Estimates, from a fitted model

For each compound: ML-estimated highest optical phonon frequency [cm⁻¹]; ML-estimated polycrystalline bulk modulus [gigapascals]; ML-estimated average atomic volume [Å³/atom]; ML-estimated formation energy [eV/atom]; ML-estimated polycrystalline Young's modulus [GPa]
Pd3CdRb7Br15 253 13.1 35.8 -1.38 17.0
Ge1.8Sn1.2As4 280 44.4 24.0 -0.09 67
GdBiO3 604 86 15.58 -2.51 108
CrSI 372 18.7 25.0 -0.75 42.0
TaBi4SbO10 804 68 15.11 -1.68 95
YbBa2CsS6 443 37.9 28.2 -1.83 47.3
Ba2LiReS6 492 39.4 23.9 -1.39 44.4
MoSr3O6 780 112 14.56 -2.85 135